Crystal	Space group	Theory	Electron effective mass [electron masses]
Al3SnP7	P21/m	ML-DFT (r2SCAN)	0.46
MoZrGaO6	P42nm, tetragonal	ML-r²SCAN+U	4.9